Rough figures, taken from calculations and perturbed at random.

Going by approximate HSE06, the metastable transition level ε(-1/-2) measured down from the CBM for the phosphorus–chlorine complex (P_Te–Cl_Te) in zinc-blende ZnTe (remark: the host may rearrange around Cl_Te–P_Te(-2)) should be about 0.89 eV.
Our approximate HSE06 estimate of the metastable transition level ε(+2/+1) measured down from the CBM for the vacancy–aluminum complex (V_O–Al_Zn) in indium gallium zinc oxide InGaZnO₄ (P2/m, #10, alloy in an ordered configuration) is 0.4 eV.
The approximate HSE06 result for the metastable transition level ε(0/-1) measured down from the CBM of Al on Si's site next to P on Si's site in ZrSiO4 (I41/amd) is 0.19 eV.
Based on approximate HSE06, the metastable transition level ε(+4/+3) measured down from the CBM for B on C's site next to interstitial F in 4H-SiC (P63mc) (remark: B_C–F_i(+4) may not be converged) is estimated at 2.3 eV.
The approximate HSE06 result for the metastable transition level ε(+2/+1) measured down from the CBM of C on N's site next to P on N's site in wurtzite GaN (P63mc) is about 2.87 eV.
Using approximate HSE06, we find that the metastable transition level ε(+1/0) measured down from the CBM for the germanium–carbon complex (Ge_Zr–C_O) in monoclinic ZrO₂ is 2.12 eV.
For the metastable transition level ε(+1/0) measured down from the CBM for the germanium–gallium complex (Ge_Al–Ga_Al) in wurtzite AlN, the approximate HSE06 value is about 1.1 eV.
As for the carbon–boron complex (C_N–B_Ga) in wurtzite GaN (P6₃mc, #186), the metastable transition level ε(+1/0) measured down from the CBM with approximate HSE06 comes out at about 2.2 eV.
Going by approximate HSE06, the metastable transition level ε(0/-1) measured down from the CBM for B on Si's site next to a vacancy of N in β-Si3N4 (P63/m) should be 1.01 eV.
If you need the metastable transition level ε(-1/-2) measured down from the CBM for Hf on Ga's site next to a vacancy of Ga in beta-Ga2O3 (C2/m) (remark: Hf_Ga–v_Ga can rearrange into a lower defect), approximate HSE06 gives 2.4 eV.
Evaluating the metastable transition level ε(+1/0) measured down from the CBM for hydrogen at an interstitial site in cubic Y₂O₃ (Ia3̄, #206) with approximate HSE06 gives 0.29 eV.
Note that the approximate HSE06 metastable transition level ε(-2/-3) measured down from the CBM for C on O's site next to interstitial H in HfO2 (Pca21) is about 2.1 eV.
